CH5B9Br5Rb [P4/nmm], (101) surface, from the bulk band edges by ML-r2SCAN+rVV10 -> ionization potential 6.59 eV
Ra2PdScSe4(110) slab [P4/mmm, #123] by ML-DFT (r2SCAN) -> surface energy per unit area 0.43 J/m2
YbPt2Mn2 [I4/mmm, #139] by ML-DFT (r2SCAN) -> modulus of rigidity 44.5 GPa
K2VO5 [Pnma], (101) surface, from the bulk band edges by ML-hybrid DFT (HSE06) -> ionization potential 6.02 eV
Fm-3m Al(110) on Fm-3m LiCl(100) by ML-r2SCAN+rVV10 with HSE06 band edges (remark: this method failed a lab check) -> n-type SBH 3.55 eV
amorphous Ta41Ga22Al19Cu18 oxide by ML-r2SCAN with HSE06's shift (remark: a learned potential made the glass; this method failed a lab check) -> predicted Tauc band gap 4.45 eV
H4C3SNO [P2_1/c, #14] by ML-hybrid DFT (HSE06) -> predicted E_gap 3.57 eV
RbLiTl2Br9Cl2 [C2/m, #12] by ML-r2SCAN+rVV10 -> ΔHf -0.87 eV per atom
Zn2Sn2As3P [C2, #5], vanadium on the Sn site, growth conditions giving the lowest defect formation energy by ML-r2SCAN with HSE06 band edges (remark: further charges may be stable) -> formation energy with the Fermi level at midgap 1.52 eV
Sr3CoSi9N11 [P63/m] by ML-DFT (r2SCAN) -> εs 13.0
glassy (SiO2)0.415(SrO)0.33(TiO2)0.191(P2O5)0.064 by ML-DFT (r2SCAN) (remark: a learned potential made the glass) -> εs 9.3
HfW2/AlN(000-1) Schottky junction by ML-r2SCAN with HSE06 band edges (remark: this method failed a lab check) -> n-type SBH 1.15 eV
Rb2K(O2)4 [C2/m, #12] by ML-hybrid DFT (HSE06) -> predicted E_gap 0.92 eV
RbP2 [Fd-3m] by ML-DFT (r2SCAN) -> modulus of rigidity 11.5 GPa
La2Y2InSnO9 [P2_1/c, #14] by ML-DFT (r2SCAN) -> ΔHf -3.07 eV per atom
glassy Sn14Te16Se70 (at.%) by ML-r2SCAN+D3 (remark: a learned potential made the glass) -> ΔE_form -0.03 eV per atom